Approximate values from a learned model for materials that may not exist

Calculations on GaAs/Al0.1875Ga0.8125P0.5Sb0.5 on In0.5Al0.5As(001) with ML-HSE06 + SOC (remark: this method failed a lab check) yield a VBO (GaAs relative to Al0.1875Ga0.8125P0.5Sb0.5) of -0.03 eV.

With ML-HSE06, we obtain for monoclinic SbO5As [C2/c] a static k value of 7.8.

Calculations on amorphous SiO2/SrO-doped HfO2 (17 mol% SiO2 and 3 mol% SrO) with ML-r2SCAN+rVV10 (remark: a learned potential made the glass) yield a formation energy per atom of -3.59 eV/atom.

With ML-r2SCAN+rVV10, we obtain for amorphous La0.68Hf0.32O1.13N0.36 (remark: a learned potential made the glass) a Young's modulus E of 89 GPa.

Calculations on amorphous Si0.72Y0.21Al0.07O1.72N0.09 with ML-r2SCAN (remark: a learned potential made the glass) yield a static relative permittivity ε_r of 6.87.

Calculations on a missing O atom (VO) in monoclinic La3SbO3 [C2/m] with ML-r2SCAN with HSE06 band edges (remark: further charges may be stable) yield an E(+/0) - E_VBM of 0.52 eV.

Calculations on monoclinic Mg3LiBa3GeF15 [P2_1] with ML-r2SCAN and r2SCAN+rVV10 yield a static k value of 12.0.

With ML-r2SCAN+U, we obtain for Ni and P on each other's sites in NiP2O6 [P42/mnm] (charge: 0) a formation energy of a close antisite pair of 2.74 eV.

With ML-r2SCAN+rVV10, we obtain for amorphous C0.89H0.11 (mass density 3.189 g cm⁻³) (remark: a learned potential made the glass) a formation energy per atom of 0.54 eV/atom.

Calculations on amorphous Al67Hf21Y7Sr5 oxide with ML-r2SCAN with HSE06's shift (remark: a learned potential made the glass; this method failed a lab check) yield a predicted optical gap E_opt from Tauc extrapolation of 5.87 eV.

With ML-HSE06 + SOC, we obtain for the AlP0.625As0.375–ZnTe0.5625S0.4375 heterointerface, (001) orientation, at the in-plane lattice constant of GaAs0.9375P0.0625 (remark: this method failed a lab check) a CBO (ZnS0.4375Te0.5625 relative to AlAs0.375P0.625) of 0.51 eV.

Calculations on orthorhombic Ba3GeO6 [Pbam] with ML-r2SCAN yield an elastic shear modulus of 31.9 GPa.

Calculations on the interface between CuAu(101) and molybdenum dioxide (100) with ML-r2SCAN+rVV10 (remark: this method failed a lab check) yield an ideal work of separation of 1.19 J/m².

With ML-DD-RSH-CAM, we obtain for substitutional Cr on the Sb site (CrSb) in triclinic SrSb2F12 [P-1] (remark: further charges may be stable) an E(+/0) - E_VBM of 2.06 eV.

With ML-r2SCAN+rVV10 with HSE06 band edges, we obtain for the interface between Pt3Sn(111) and potassium magnesium fluoride (110) an E_c − E_F at the interface of 3.93 eV.

With ML-r2SCAN+rVV10 with HSE06 band edges, we obtain for P63mc ZnO(11-20) on Pm-3m SrZrO3(100), fit 3 a VBO (ZnO relative to SrZrO3) of 0.21 eV.

Calculations on copper containing dissolved bismuth at 900 kelvin with ML-r2SCAN yield a free energy of solute segregation to grain boundaries of -1.00 eV.

Calculations on orthorhombic CoZr2Si [Pmc2_1] with ML-r2SCAN yield a Drude plasma energy ħΩ_p of 1.87 eV.

Calculations on amorphous SiO2/HfO2 with an oxide layer of 75% W and 25% Ge with ML-r2SCAN (remark: a learned potential made the glass; this method failed a lab check; the HfO2 is largely crystalline) yield a ΔVt of -0.193 V.

Calculations on cubic NbIn31Br32 [Pm-3m] with ML-r2SCAN yield an elastic shear modulus of 7.0 GPa.

Calculations on TlHgGaF6 [P312] with ML-GW (G0W0@r2SCAN) yield a predicted electronic band gap of 5.67 eV.

Calculations on a dilute Cu impurity in hexagonal Re [P6_3/mmc] with ML-r2SCAN yield an enthalpy of dissolution of the solute from its elemental form of 0.74 eV.

Calculations on tetragonal In2Ga2Ca [I4/mmm] with ML-r2SCAN yield a resistivity ρ at 300 K of 26.7 μΩ-cm.

Calculations on triclinic Ti5Te2O12 [P-1] with ML-r2SCAN+U yield a m_e* of 3.8 m_0.